Surrogate-model predictions

ML-estimated HSE06 gives the La_Hf-Mn_i pair in ferroelectric orthorhombic HfO2 a fixed-charge binding energy for La_Hf(-1) + Mn_i(+4) → La_Hf–Mn_i(+3) of 1.02 eV.
ML-HSE06 predicts that the Al_Ga-Ti_Ga complex in InGaZnO4 in P2/m (an ordered alloy) has a binding energy for E_F pinned at the conduction band's bottom of 0.04 eV.
ML-r2SCAN predicts that diffusing In interstitials in the +1 charge state in 4H-SiC has a kinetic barrier to long-range diffusion of 2.38 eV.
estimated HSE06 gives the As_W-Ge_W pair in bulk 2H-WSe2 a E_B (neutral) of 0.11 eV.
ML-HSE06 predicts that interstitial titanium diffusion in Y2O3 in Ia-3 (bixbyite, charge +3) has a migration barrier of 1.98 eV.
surrogate HSE06 predicts that Cl on N's site next to interstitial Cu in h-BN (remark: shallow levels aren't counted) has a 0/-1 level, VBM-referenced of 4.71 eV.
ML-HSE06 predicts that the F_O-Li_Ti complex in tetragonal SrTiO3 (remark: shallow levels aren't counted) has a 0/-2 thermodynamic level below the CBM of 2.33 eV.
ML-HSE06 predicts that the 1NN complex of a single Si vacancy with the F_i defect in α-quartz SiO2 in P3221 has a binding energy of the complex formed via v_Si(0) + F_i(-1) → v_Si–F_i(-1) of 1.7 eV.
ML-predicted r2SCAN gives H on interstitial sites [-1] in TiO2 in P42/mnm (rutile) a migration barrier of 0.7 eV.
ML-predicted r2SCAN predicts that interstitial Ba diffusion in Sc2O3 in Ia-3 (bixbyite, charge +2) has a migration barrier of 2.09 eV.
ML-HSE06 gives In migration by the interstitial mechanism in ZrO2 in P42/nmc (tetragonal, charge +1) an activation energy for migration of 1.25 eV.
estimated HSE06 gives the W_Ga substitutional defect paired with Na at a site normally held by Ga at nearest-neighbour distance in wurtzite GaN a neutral complex dissociation energy of 5.2 eV.
estimated HSE06 predicts that Na on Ge's site next to P on Ge's site in quartz-type GeO2 has a binding energy (positive if they attract) (Na_Ge(-2) + P_Ge(+1) → Na_Ge–P_Ge(-1)) of 2.07 eV.
ML-estimated HSE06 predicts that the Ga_Si-N_Si complex in beta-Si3N4 in P63/m has a binding energy (positive if they attract) (Ga_Si(-1) + N_Si(-3) → Ga_Si–N_Si(-4)) of -1.22 eV.
ML-estimated HSE06 predicts that Sn on the Ga site beside In replacing a Ga atom in zinc-blende GaAs has a reaction energy gain for In_Ga(0) + Sn_Ga(+1) → In_Ga–Sn_Ga(+1) of -0.02 eV.
ML-HSE06 predicts that the V_Zn defect and one Al atom in place of a host Zn atom on neighbouring sites in zinc-blende ZnSe has a complex binding energy for total charge -1 of 0.86 eV.
ML-estimated HSE06 gives a single K atom replacing C next to one F atom in an interstitial position in diamond a binding energy (positive if they attract) (K_C(-2) + F_i(-1) → K_C–F_i(-3)) of 0.44 eV.
ML-HSE06 gives the Ge_Si substitutional defect immediately neighbouring an empty Hf lattice site in HfSiO4 in I41/amd (remark: shallow levels aren't counted) a thermodynamic +1/0 level above the valence band of 1.09 eV.
estimated HSE06 gives C on N's site next to Si on N's site in 2H-AlN a complex binding energy, C_N(0) + Si_N(+1) → C_N–Si_N(+1) of 1.82 eV.
ML-estimated HSE06 predicts that the Zr_Ga substitutional defect in the first coordination shell of Zn at a site normally held by Ga in CuAu-type InGaAs2 (an ordered alloy) has a defect-pair binding energy for Zn_Ga(-1) + Zr_Ga(+1) → Zn_Ga–Zr_Ga(0) of 0.29 eV.
estimated HSE06 gives Ga on Cu's site next to Te on O's site in cuprite Cu2O a binding energy (positive if they attract) (Ga_Cu(+2) + Te_O(0) → Ga_Cu–Te_O(+2)) of 0.22 eV.
surrogate HSE06 predicts that F on O's site next to interstitial Li in B1 MgO has a binding energy at E_F = the conduction band's bottom of 0.33 eV.
ML-HSE06 predicts that Lu on Si's site next to interstitial Si in silicon has a complex binding energy for total charge +1 of 1.86 eV.
ML-estimated HSE06 gives W migration by the interstitial mechanism in AlAs in F-43m (zinc-blende, charge +2) a rate-limiting migration barrier of 1.66 eV.
surrogate HSE06 predicts that a Fe_Ga substitution next to substitutional Te on the O sublattice in β-Ga2O3 has a neutral-state association energy of 0.18 eV.
surrogate HSE06 predicts that a Li atom at an interstitial site beside Zn on the Si site in zircon, ZrSiO4 has an energy lowering upon pairing, Zn_Si(+1) + Li_i(+1) → Zn_Si–Li_i(+2) of 0.14 eV.
surrogate HSE06 gives diffusing Ge interstitials carrying total charge +2 in Al2O3 in R-3c (corundum) a rate-limiting migration barrier of 2.41 eV.
ML-estimated HSE06 predicts that B on La's site next to P on La's site in A-type La2O3 has a complex binding energy for total charge 0 of 0.96 eV.
surrogate HSE06 predicts that interstitial Ge in charge state -2 in BAs (zinc-blende) has an activation energy for migration of 1.74 eV.
ML-estimated HSE06 predicts that Si on Zr's site next to interstitial Co in HfZrO4 in Pc (an ordered alloy) has a complex binding energy, Si_Zr(0) + Co_i(+2) → Si_Zr–Co_i(+2) of 1.06 eV.
ML-r2SCAN gives interstitially diffusing Pd in the +1 charge state in GaSb in F-43m (zinc-blende) a migration barrier of 0.25 eV.
surrogate r2SCAN gives interstitially diffusing Co in charge state +1 in SnO2 (rutile) a migration enthalpy of 0.62 eV.